# Approximate values from a learned model for possibly hypothetical materials

compound  symmetry  system  method  remark  result
KAgSbSe3  Cmcm  -  ML-r2SCAN+rVV10  -  shear modulus 13.7 GPa
GaIrNiNb  I-4m2  -  ML-DFT (r2SCAN)  -  plasma frequency 1.66 eV
C9H14ClNO6  C2/c  -  ML-r2SCAN+rVV10  -  mean electron effective mass 7.7 m_e
crystalline NbZr deposited on a-Al2O3  -  -  ML-DFT (r2SCAN)  a learned potential made the glass; this method failed a lab check  effective work function 3.70 eV
Zr80B15Se5 glass  -  -  ML-DFT (r2SCAN)  a learned potential made the glass; the modulus is about 15% above a fully relaxed glass's  Young's modulus 83 GPa
SnZnBa2S5  Cmc21  -  ML-DFT (r2SCAN)  -  mean electron effective mass 0.31 m_e
IrW3  Pm-3n  (310) surface  ML-DFT (LDA)  -  work function 4.90 eV
ZnAu2Ag2Cu  Pm  -  ML-DFT (PBEsol)  -  formation energy -0.07 eV/atom
Bi0.82Al0.18O1.5 glass  -  -  ML-r2SCAN+rVV10  a learned potential made the glass  Young's modulus 47.7 GPa
Ga2Pt4Hf3  C2/m  -  ML-DFT (r2SCAN)  -  predicted band gap 0.00 eV
crystalline Ta3HfC4 deposited on a-Al2O3  -  -  ML-DFT (r2SCAN)  a learned potential made the glass; this method failed a lab check  effective work function 3.79 eV
BiBe3Mn3Ba6N10  Pmm2  -  ML-DFT (r2SCAN)  -  formation energy -0.87 eV/atom
PbHfO3/Ba0.5Sr0.5Zr0.25Sn0.75O3 interface, coherently strained to (001)-oriented NdScO3  -  -  an ML model of a dielectric-dependent hybrid with spin–orbit coupling  this method failed a lab check  hole barrier from the first layer into the second 1.45 eV
Zr-doped Al at 500 K  -  -  ML-DFT (r2SCAN)  -  free energy of segregation to grain boundaries -0.45 eV
1L GeSe in contact with Mo (110)  -  -  ML-r2SCAN+rVV10  -  unrelaxed work of separation 4.15 J/m²
AlHg2RbTe4  P3121  (01-12) surface  ML-DFT (r2SCAN)  -  surface energy 0.19 J/m2